A fitted model's guesses for known or invented materials (not calculations).

At the ML-r2SCAN+rVV10 with HSE06 band edges level, Ni on Cl's site in NbSe2Cl2 (P-1) (in the growth that favours it most) (remark: further charges may be stable) shows an energy of defect formation with the Fermi level at the gap centre of 1.90 eV.